Estimates, from a fitted model

Similarly, the ML-estimated bulk modulus of CuH2S3O11 is 26 GPa.
Similarly, the ML-estimated bulk modulus of Fd-3m Ir2La0.15O7Pr1.85 is 160 GPa.